# Values estimated by a neural network

At the ML-r2SCAN+rVV10 level, cubic SiAs4S8 (No. 216) shows an electron band mass of 0.32 mₑ.
At the ML-DFT-r2SCAN level, tetragonal Ni2CdGe2O7 (No. 113) shows an electron band mass of 0.35 mₑ.
According to ML-DFT-r2SCAN, orthorhombic ZrTi3Zn4Ge2O16 (No. 40) has an electron band mass of 2.08 mₑ.
According to ML-r2SCAN+U, tetragonal KNa2CrO4 (No. 121) has an electron band mass of 4.7 mₑ.
According to ML-r2SCAN+U, rhombohedral MnBi2SnO6 (No. 146) has an electron band mass of 0.92 mₑ.
According to ML-r2SCAN+rVV10, tetragonal CsS (No. 140) has an electron band mass of 0.74 mₑ.
According to ML-r2SCAN+rVV10, Fe5H3N3OS (C2/c) has an electron band mass of 3.7 mₑ.
At the ML-DFT-r2SCAN level, monoclinic GeRuSiO6 (No. 14) shows an electron band mass of 5.6 mₑ.
According to ML-r2SCAN+U, monoclinic SnAs3O5 (No. 11) has an electron band mass of 1.91 mₑ.
According to ML-DFT-r2SCAN, trigonal HNaHgF6 (No. 149) has an electron band mass of 2.11 mₑ.
According to ML-DFT-r2SCAN, BaSrCdOsO6 (P1) has an electron band mass of 6.4 mₑ.
At the ML-r2SCAN+rVV10 level, monoclinic dysprosium(III) sulfide (No. 11) shows an electron band mass of 0.61 mₑ.
At the ML-r2SCAN+rVV10 level, monoclinic C3H4KN3O4 (No. 12) shows an electron band mass of 4.9 mₑ.
At the ML-r2SCAN+rVV10 level, monoclinic As2O4 (No. 14) shows an electron band mass of 1.15 mₑ.
According to ML-r2SCAN+rVV10, triclinic C8H20Cl6O4S2 (No. 2) has an electron band mass of 4.7 mₑ.
According to ML-DFT-r2SCAN, orthorhombic Na2MnO2 (No. 71) has an electron band mass of 0.43 mₑ.
At the ML-r2SCAN+rVV10 level, rhombohedral Cs4CdAsP (No. 160) shows an electron band mass of 0.32 mₑ.
According to ML-DFT-r2SCAN, tetragonal SrMnBiF (No. 129) has an electron band mass of 2.05 mₑ.
At the ML-DFT-r2SCAN level, tetragonal Sr4Ti3O10 (No. 139) shows an electron band mass of 0.66 mₑ.
According to ML-DFT-r2SCAN, triclinic Y2Mo6O21 (No. 2) has an electron band mass of 6.4 mₑ.
According to ML-DFT-r2SCAN, rhombohedral KAl(CO3)2 (No. 148) has an electron band mass of 1.29 mₑ.
According to ML-r2SCAN+rVV10, monoclinic C14H14AgICl2O2 (No. 7) has an electron band mass of 5.1 mₑ.
According to ML-DFT-r2SCAN, monoclinic Li4Sr3Si2N6 (No. 12) has an electron band mass of 0.80 mₑ.
According to ML-r2SCAN+U, orthorhombic nickel metavanadate (No. 60) has an electron band mass of 4.4 mₑ.